Every entry in this file is a machine-learned estimate of what the listed functional would return, not a calculated or measured result. Some random noise has been added.

The surrogate HSE06 hybrid DFT complex binding energy (neutral pair from neutral constituents, energy cost of separating the pair) for the Au$_\text{i}$-V$_\text{Al}$ associate in θ-Al$_2$O$_3$ is 7.8 eV.
The surrogate r2SCAN meta-GGA value of the segregation energy (minimum dopant energy over interface sites minus its energy within the semiconductor) for the Cl_i defect at the interface that germanium (111) forms with Hf₅Si₃ (remark: an idealized interface) is -3.6 eV.
When a W_Al-Al_i pair in AlN is treated with surrogate HSE06 hybrid DFT, the association energy (positive means attraction) for neutral defects is about -0.46 eV.
For reference, the surrogate HSE06 hybrid DFT association energy (neutral pair from neutral constituents, energy cost of separating the pair) for the Ta_i–Ti_i center in cubic CdTe is about 2.4 eV.
